Estimates for ideal, clean interfaces

ML-predicted r2SCAN+rVV10 run on Fm-3m LaSe(100) on Fm-3m Pt(100) finished: work of separation = 3.23 J/m²
ML-predicted r2SCAN+rVV10 run on orthorhombic YGe (010) on top of orthorhombic Ru5Si3 (110) finished: work of separation = 3.47 J/m²
ML-predicted r2SCAN+rVV10 run on P63/mmc PtSb(10-10) on P63/mmc Hf3Al3C5(0001) finished: work of separation = 2.27 J/m²
ML-predicted r2SCAN+rVV10 run on B2 YAg (111) on top of orthorhombic Cu3Ge (100) finished: work of separation = 2.36 J/m²
ML-predicted r2SCAN+rVV10 run on Fm-3m Cu(100) on P6/mmm AlB2(0001) finished: work of separation = 3.48 J/m²
ML-predicted r2SCAN+rVV10 run on LiF (110)–Ir (111) interface (remark: this method failed a lab check: a work of adhesion's change between two substrates) finished: work of separation = 0.63 J/m²
ML-predicted r2SCAN+rVV10 run on tetragonal TaMoN (001) on top of orthorhombic PtGe2 (110) finished: work of separation = 1.38 J/m²
ML-predicted r2SCAN+rVV10 run on cubic SiC2N4 (100) on top of cubic YN (100) finished: work of separation = 0.99 J/m²
ML-predicted r2SCAN+rVV10 run on P63/mmc Tc(0001) on Cc Cu2GeS3(010) (remark: this method failed a lab check: work of separation) finished: work of separation = 2.78 J/m²
ML-predicted r2SCAN+rVV10 run on fcc Al (111) on top of bcc Li (111) finished: work of separation = 1.43 J/m²
ML-predicted r2SCAN+rVV10 run on P-6m2 ZrTe(10-11) on F-43m ZnTe(110) (remark: this method failed a lab check: work of separation) finished: work of separation = 1.32 J/m²
ML-predicted r2SCAN+rVV10 run on monoclinic ScTaO4 (110) on top of half-Heusler LiAlSi (110) finished: work of separation = 0.93 J/m²
ML-predicted r2SCAN+rVV10 run on tetragonal TiAl3 (001) on top of cubic V3Ge (110) finished: work of separation = 4.26 J/m²
ML-predicted r2SCAN+rVV10 run on P213 RhSi(110) on P63/mcm Hf5Al3N(10-10) finished: work of separation = 3.48 J/m²
ML-predicted r2SCAN+rVV10 run on cubic MgAu (111) on top of CsCl-type PrCd (111) finished: work of separation = 2.19 J/m²
ML-predicted r2SCAN+rVV10 run on P42/mnm RuO2(101) on I-42d AgAlSe2(101) (remark: this method failed a lab check: work of separation) finished: work of separation = 1.19 J/m²
ML-predicted r2SCAN+rVV10 run on baddeleyite-structured HfO2 (−111)–Al (111) interface (remark: this method failed a lab check: a work of adhesion's change between two substrates) finished: work of separation = 0.97 J/m²
ML-predicted r2SCAN+rVV10 run on P63mc CdSe(10-10) on R-3m SrNiF6(10-10) finished: work of separation = 0.56 J/m²
ML-predicted r2SCAN+rVV10 run on 1T-PtTe2 (0001) on top of cubic Na2Se (111) (remark: this method failed a lab check: work of separation) finished: work of separation = 0.28 J/m²
ML-predicted r2SCAN+rVV10 run on cubic YZn (110) on top of cubic BP (110) (remark: this method failed a lab check: work of separation) finished: work of separation = 2.5 J/m²
ML-predicted r2SCAN+rVV10 run on tetragonal Hf3Te2 (001) on top of fcc Al (110) finished: work of separation = 0.45 J/m²
ML-predicted r2SCAN+rVV10 run on tetragonal Mn2Au (103) on top of monoclinic TaSe3 (10-1) finished: work of separation = 1.13 J/m²
ML-predicted r2SCAN+rVV10 run on Pm-3n V3Sn(100) on P4/mmm MnPd(001) finished: work of separation = 3.81 J/m²
ML-predicted r2SCAN+rVV10 run on tetragonal AcOCl (001) on top of cubic NbRuSb (100) finished: work of separation = 1.06 J/m²